Estimates, from a fitted model

# ML-estimated electron affinity χ [eV]
Rb0.1Na0.9Br (Fm-3m) = 0.77
SnZnNa$_{2}$Se$_{4}$ = 3.9
H$_{5}$CoCN$_{2}$O$_{3}$ = 3.0
CdTl2GeS4 = 3.8
NiSbS$_{2}$ = 4.3
TiCl$_{2}$O$_{9}$ = 4.8
CsK2ZnSnP3 = 1.8
AlYBa$_{3}$O$_{6}$ = -0.36
Al0.52Ga0.48As = 3.9
Zn0.7Sn1.3N2 = 4.5
CoCs = 2.2
Sn$_{5}$Mg$_{4}$K$_{5}$H$_{4}$O$_{17}$N = 2.4
InTlBa$_{3}$S$_{6}$ = 2.5
CF6NSnBr3 = 4.4
Co$_{2}$O$_{3}$ = 4.4
S$_{0.08}$Se$_{0.92}$Cl$_{4}$ = 4.3
Cs$_{2}$AgBiBr$_{3.56}$I$_{2.44}$ = 3.7
In$_{2}$YbCsS$_{5}$ = 4.3
H$_{6}$CSiBr$_{3}$N = 2.4
Au$_{2}$S$_{3}$ = 4.6
SnTl$_{2}$BaS$_{4}$ = 3.4
H5GeCN2Br3 = 3.5
H$_{5}$GaCCl$_{3}$N$_{2}$ = 2.8
TlCrHg3Se5 = 4.4